* Ba4As2O(110) [I4/mmm]/Si3N4(0001) [P63/m] junction: ML-r²SCAN+rVV10 with HSE06 band edges barrier height for electrons going from Si3N4 to Ba4As2O -3.11 eV